Machine-learning estimates, not calculations

Im-3m Ir3Ge7(100) with a Fm-3m Fe3Al(100) overlayer / ML-estimated r2SCAN+rVV10 / work of separation per unit area 3.3 J/m2
Pm-3m ScAl3(111) with a P42/mnm MoO2(101) overlayer / ML-estimated r2SCAN+rVV10 / work of separation per unit area 2.7 J/m2
R-3c LaAlO3(10-14) with a Fd-3m YIr2(110) overlayer / ML-estimated r2SCAN+rVV10 (remark: this method failed a lab check: work of separation) / work of separation per unit area 1.7 J/m2
Im-3 IrAs3(110) with a Pm-3n V3Ge(110) overlayer / ML-estimated r2SCAN+rVV10 (remark: this method failed a lab check: work of separation) / work of separation per unit area 4.4 J/m2
film of Li(110) on Ti-terminated Ti5Si3(10−11) / ML-estimated r2SCAN+rVV10 (remark: this method has passed no lab check, and failed one on pairs that react) / interface separation energy 1.9 J/m2
Fm-3m Pb(110) with a Fm-3m Fe3Si(110) overlayer / ML-estimated r2SCAN+rVV10 / work of separation per unit area 1.9 J/m2
R-3c AlF3(10-14) with a P42/mnm MgSb2O6(001) overlayer / ML-estimated r2SCAN+rVV10 / work of separation per unit area 1.5 J/m2
P21/c Pb2O3(100) on P21/c LaTaO4(100) / ML-estimated r2SCAN+rVV10 / work of separation per unit area 1.5 J/m2
I-42d ZnGeP2(101) with a R-3m PdCoO2(01-12) overlayer / ML-estimated r2SCAN+rVV10 (remark: this method failed a lab check: work of separation) / work of separation per unit area 1.3 J/m2
I4/mcm KN3(112) with a Pa-3 RuS2(100) overlayer / ML-estimated r2SCAN+rVV10 / work of separation per unit area 0.6 J/m2
film of La(001) on B-terminated MgB2(10−14) / ML-estimated r2SCAN+rVV10 (remark: this method has passed no lab check, and failed one on pairs that react) / interface separation energy 2.6 J/m2
F-43m GaN(110) with a R-3c LaAlO3(10-14) overlayer / ML-estimated r2SCAN+rVV10 / work of separation per unit area 2.4 J/m2
P63/mmc NiAs(10-11) with a C2/m Nb6C5(11-1) overlayer / ML-estimated r2SCAN+rVV10 / work of separation per unit area 3.3 J/m2
Pmn21 Cu2CdSiSe4(010) with a Pnnm CaCl2(100) overlayer / ML-estimated r2SCAN+rVV10 / work of separation per unit area 0.3 J/m2
I4/mmm HfH2(101) with a Fd-3m ZrW2(111) overlayer / ML-estimated r2SCAN+rVV10 / work of separation per unit area 4 J/m2
Ir(111) on TiAl-ended Ti3AlN(001) (antiperovskite structure) / ML-estimated r2SCAN+rVV10 (remark: this method has passed no lab check, and failed one on pairs that react) / interface separation energy 5 J/m2